Estimates for ideal, clean interfaces

estimated r2SCAN+rVV10 gives Y2O3(110) covered by CuBS2(101) a work of separation per unit area of 1.38 J/m². estimated r2SCAN+rVV10 gives BaZnF4(010) covered by cubic CdS(100) a work of separation per unit area of 0.49 J/m². estimated r2SCAN+rVV10 gives Fm-3m Pt(111) on I4/mcm Ta2B(101) a work of separation per unit area of 5.7 J/m². estimated r2SCAN+rVV10 gives KrF2(112) covered by BeS(110) a work of separation per unit area of 1.14 J/m². estimated r2SCAN+rVV10 gives Ir(110) covered by Ni2Ge(100) a work of separation per unit area of 4.65 J/m². estimated r2SCAN+rVV10 predicts that BaHBr(001) covered by LiI(110) has a work of separation per unit area of 0.23 J/m². estimated r2SCAN+rVV10 predicts that Na2PtO2(011) covered by Si2N2O(110) has a work of separation per unit area of 1.71 J/m². estimated r2SCAN+rVV10 gives Bi2TeO6(010) covered by KLaO2(10-14) a work of separation per unit area of 1.32 J/m².